Surrogate-model predictions

At the estimated r2SCAN+rVV10 level, I4/mcm AgAuF4(112) on Pmn21 Ag3AsS4(010) shows a work of separation W_sep of 0.68 J/m^2.

According to estimated r2SCAN+rVV10, FeB-type ZrGe(001) deposited on cubic FeCo(110) has a work of separation W_sep of 3.13 J/m^2.

According to estimated r2SCAN+rVV10, cubic LaSn3(111) deposited on rhombohedral Bi2Te3(0001) (remark: this method failed a lab check: work of separation) has a work of separation W_sep of 0.51 J/m^2.

According to estimated r2SCAN+rVV10, C40 TaGe2(10-11) deposited on fcc Au(100) has a work of separation W_sep of 2.48 J/m^2.

According to estimated r2SCAN+rVV10, cubic BAs(111)B deposited on SiO2(110) [I-42d] has a work of separation W_sep of 1.68 J/m^2.

At the estimated r2SCAN+rVV10 level, trigonal TiSe2(0001) deposited on perovskite Ti3AlC(111) shows a work of separation W_sep of 2.18 J/m^2.

At the estimated r2SCAN+rVV10 level, orthorhombic Pt2Ge3(100) deposited on cubic Ge(111) (remark: this method failed a lab check: work of separation) shows a work of separation W_sep of 2.11 J/m^2.

According to estimated r2SCAN+rVV10, rock-salt NaI(100) deposited on tetragonal PrOI(001) has a work of separation W_sep of 0.16 J/m^2.

According to estimated r2SCAN+rVV10, orthorhombic HfSi(210) deposited on wolframite InNbO4(010) (remark: this method failed a lab check: work of separation) has a work of separation W_sep of 1.79 J/m^2.

According to estimated r2SCAN+rVV10, orthorhombic ScGe2(010) deposited on cubic HfRu(110) has a work of separation W_sep of 3.76 J/m^2.

At the estimated r2SCAN+rVV10 level, orthorhombic YGe3(021) deposited on trigonal MgO2H2(0001) (remark: this method failed a lab check: work of separation) shows a work of separation W_sep of 0.38 J/m^2.

According to estimated r2SCAN+rVV10, hexagonal LiPd(0001) deposited on perovskite GdScO3(110) (remark: this method failed a lab check: work of separation) has a work of separation W_sep of 1.54 J/m^2.

At the estimated r2SCAN+rVV10 level, body-centered tetragonal In(001) deposited on hexagonal AuSn(10-11) shows a work of separation W_sep of 1.41 J/m^2.

At the estimated r2SCAN+rVV10 level, Pm-3m TmIn3(110) on Fm-3m ScSe(100) shows a work of separation W_sep of 1.13 J/m^2.

According to estimated r2SCAN+rVV10, hexagonal YGa2(10-11) deposited on δ-ZnCl2(100) (remark: this method failed a lab check: work of separation) has a work of separation W_sep of 0.95 J/m^2.

At the estimated r2SCAN+rVV10 level, bcc Ta(110) deposited on rhombohedral SbI3(01-12) (remark: this method failed a lab check: work of separation) shows a work of separation W_sep of 2.4 J/m^2.

At the estimated r2SCAN+rVV10 level, orthorhombic Pt2Ge3(100) deposited on orthorhombic NiSi(011) shows a work of separation W_sep of 2.56 J/m^2.

At the estimated r2SCAN+rVV10 level, zircon-type HfSiO4(100) covered by CoAl(110) (remark: this method failed a lab check: a work of adhesion's change between two substrates) shows a work of separation W_sep of 0.92 J/m^2.

According to estimated r2SCAN+rVV10, monoclinic Nb2O5(100) deposited on monoclinic Te2O5(001) has a work of separation W_sep of 1.18 J/m^2.

At the estimated r2SCAN+rVV10 level, tetragonal TaO2(110) deposited on TiSi2(010) [Cmcm] shows a work of separation W_sep of 2.25 J/m^2.

According to estimated r2SCAN+rVV10, cubic RuAl(110) deposited on trigonal Hf2N2S(01-11) (remark: this method failed a lab check: work of separation) has a work of separation W_sep of 2.19 J/m^2.

According to estimated r2SCAN+rVV10, P4/mmm FePt(001) on Pm-3m BaMoO3(110) has a work of separation W_sep of 2.47 J/m^2.

According to estimated r2SCAN+rVV10, tetragonal Nb5Ge3(211) deposited on orthorhombic SrSn(010) has a work of separation W_sep of 1.22 J/m^2.

According to estimated r2SCAN+rVV10, C2/m CoGe(001) on Pm-3m HfRu(100) has a work of separation W_sep of 4.76 J/m^2.